Approximate values: calculated results with some random noise added.

Approximate HSE06 puts the migration barrier (along [0 0 1]) for interstitial Ga diffusion in HfSiO4 (I41/amd, #141, zircon-type, singly positive) at 0.12 eV.
At the approximate HSE06 with spin–orbit coupling level, the electron barrier from the first layer into the second for the HgxCd1−xS (x = 0.3125)/HgxZn1−xSe (x = 0.4375) heterojunction, coherently strained to (001)-oriented InP is about -0.2 eV.
For interstitial Cl diffusion in ZrO2 (P21/c, #14, monoclinic, singly negative) (remark: The r2SCAN search in 240 sites also met a path whose top is at only about 1.1 eV), the migration barrier (within the (1 0 0) plane) expected from approximate HSE06 is 1.5 eV.
If you need the transition level below conduction band (0/-1) for the Al-Zn pair (Al_Ga–Zn_Ga) in InGaZnO4 (P2/m, #10, modeled as an ordered alloy), approximate HSE06 gives about 1.7 eV.
As for N on O's site next to Sr on Hf's site in monoclinic HfO2 (P21/c), the binding energy (positive if they attract) (N_O(+1) + Sr_Hf(-2) → N_O–Sr_Hf(-1)) with approximate PBE0 comes out at 0.88 eV.
In approximate HSE06, the binding energy (positive if they attract) (between neutral defects) associated with Ta on Mo's site next to interstitial H in 2H-MoS2 (P63/mmc) is 1.9 eV.
The free energy of segregation to grain boundaries for nickel in hexagonal close-packed cobalt at 700 K, according to approximate r2SCAN, is about 0.0 eV.
Method: approximate HSE06; property: partition energy (inside Si0.75Ge0.25 less inside Si); structure: Be in place of Ge or Si at the interface of Si0.75Ge0.25 on Si(001) (1.69×10¹⁴ per cm²) (remark: the alloy is an ordered stand-in); value: -0.4 eV.
